Crystal  Functional  Schottky barrier Φ$_{n}$ [eV]
RuAl(110)/BiOCl(001) (matlockite structure) interface  ML-r2SCAN+rVV10 with HSE06 band edges  -0.11
Fe(110) on YF3(010) (β-YF3 structure)  ML-r2SCAN+rVV10 with HSE06 band edges  3.59